Estimates, from a fitted model

Columns: ML-estimated elastic stiffness c_44 [gigapascals]; ML-estimated formation enthalpy [eV/atom]; ML-estimated melting point [K]
Kr0.9Ho0.1 (Fm-3m, #225) is 3.88 -0.73 210
CaMn(IO3)2 is 26.0 -1.52 1100
Nb0.67In0.33 is 79 -0.06 1800
Al0.89B1.9Cu0.1 is 56 -0.13 1600
Fe2 O1 is 31.8 -0.80 1500
Mg0.99Mn0.01H2O2 is 21.8 -1.92 1000
In0.9Y0.1N is 52 -0.26 1700
Ga1 O2 is 82 -1.75 1600
Cu2 O4 Si1 is 49.3 -1.79 1500
Co1 F4 Fe1 is 38.5 -2.41 1200
TiVRu is 70 -0.44 1900
Be1 O7 Y4 is 72 -3.77 2400
Al0.85Fe1.15O3 is 97 -2.44 1800
Ba3 S4 is 15.3 -2.06 1500
Al6 Hg1 Se10 is 24.7 -1.00 1400
Co1 O6 P1 Sr2 is 60 -2.72 1700
RbCdH3 is 13.2 -0.13 590
Cs1 Ta1 Te3 is 8.0 -0.73 1200
Pt1 Ta2 is 101 -0.44 2600
KBr0.35Cl0.65 is 6.3 -2.19 980
Cl3 H2 K1 is 5.6 -1.26 370
Bi1 F6 Rb3 is 10.7 -2.69 970
Al0.8Co5.056Pt1.264W0.88 is 132 -0.24 1600
Fe25 Ga3 Ti2 Y8 is 61 -0.21 1500